A fitted model's guesses for known or invented materials:

We ran ML-r2SCAN on FeGdC2 [P-62m, #189] and found that its plasma frequency is 1.88 eV.
When SrCoGe2 [Cmcm] is calculated with ML-r2SCAN, the plasma frequency is 3.17 eV.
We ran ML-r2SCAN on Sc4SiSb7 [P2_1, #4] and found that its plasma frequency is 2.99 eV.
When Sc5CuSe4 [I4/m, #87] is calculated with ML-r2SCAN, the plasma frequency is 1.80 eV.
When Fe3Ca [P6_3/mmc, #194] is calculated with ML-r2SCAN, the plasma frequency is 3.19 eV.
When Pt3Ni2Y [P6/mmm, #191] is calculated with ML-r2SCAN, the plasma frequency is 4.55 eV.
We ran ML-r²SCAN+U on LiAsTeC6 [P-31c, #163] and found that its plasma frequency is 2.80 eV.
When Co5Ga2In3La3Ca2 [P4/mmm, #123] is calculated with ML-r2SCAN, the plasma frequency is 1.99 eV.
We ran ML-r²SCAN+rVV10 on Fe2Ni3La6Te [C2/m, #12] and found that its plasma frequency is 1.84 eV.
When MnVMo3 [Cmcm] is calculated with ML-r2SCAN, the plasma frequency is 4.03 eV.
We ran ML-r2SCAN on CoMn3 [Cmmm, #65] and found that its plasma frequency is 3.52 eV.
We ran ML-r2SCAN on LaCo4Ru [P-6m2] and found that its plasma frequency is 3.48 eV.